Estimates, from a fitted model

For each compound: ML-estimated Debye θ [K]; ML-estimated volume per atom [Å³]
Ba2CaSb2: 180 40.1
Ce2O2CS2: 290 18.59
AgB(CO)4: 250 13.60
Mo1.1Pt0.9: 390 15.09
HfRh2Al4 [I4/mmm]: 420 15.34
BaLiAs: 260 26.9
La10S19: 320 23.2
YbRh2B2N: 350 11.74
SrNi3Al9: 500 16.72
TaAsMo2: 420 15.66
ScFeGa [No. 194]: 380 16.11
LaSbO4: 380 14.29
Mn2Sb0.93Ge0.07: 240 17.63
Er0.01Lu0.99: 180 29.6
CrGeO3: 530 11.15
YSiPd5: 320 15.95
BaGePd: 200 26.1
Gd3Cu4Si4: 380 17.08
Mo5P2.62B0.38 [No. 140]: 460 13.72
CsNd(WO4)2: 290 14.73
CdSiSb2: 220 29.2
Sc2BaS4: 340 22.8
CdAg2GeSe4: 180 25.8
SmVGa2: 330 18.77
Pt2.7Pd0.3Sn: 250 15.90
SrIr2As2: 200 19.82
Yb3Sn2Mg2: 220 26.9
W5Ge0.8P2.2: 350 14.47
GaP2: 410 18.94
Ba0.98Zn0.02Fe1.79Se3: 190 25.3
BaLaCuO4: 370 14.32
SiOs2: 370 13.30